Estimates, from a fitted model

Columns: ML-estimated average atomic volume [Å³]; ML-estimated heat of formation [eV/atom]
Ag0.7K0.3C3N3O 16.47 0.10
RbCuSe 26.5 -0.8
BiTiS3 [P212121, orthorhombic] 21.7 -1.0
SbTlB2O6 12.91 -2.0
Dy2O7Ru2 11.89 -2.5
GaCuAs2Br4 28.4 -0.61
SrH4Br2O8 12.60 -0.9
CaPdBr6 30.3 -1.1
RbPrTl6P6O20 16.89 -2.2
Fe4H6Cr3N8O8 [P-1, triclinic] 11.21 -0.8
Nb3GeN 14.38 -0.8
C16H8Br8AlS4Se8 19.08 0.05
Lu4B 24.2 -0.26
C4CaK8O7 [P-1, triclinic] 18.89 -1.5
Li6Yb3Mo3N11 11.93 -1.0
Sm0.9Y0.1S 22.8 -2.3
K2HgSnTe4 33.8 -0.63
Ca3Zn4Te2Se12S 25.3 -0.9
LaZn3Sb3 26.0 -0.49
K3Zn2H3O12 13.11 -1.0
CsV2MoHO9 15.14 -2.1
EuP2Ag2 20.0 -0.60
YH5Te2O8 11.83 -1.5
K2LiAs [C2221, orthorhombic] 29.8 -0.56
NbAs2S8 [Cmce] 24.5 -0.38
Ba3IBr3F8 21.9 -2.8
PrSi2Re4 16.65 -0.42
BPb6BrO10 17.00 -1.3
CaVOF 12.80 -3.0
Tb2ZnGa4O10 11.93 -2.7
BiAu2ClO4 16.50 -0.54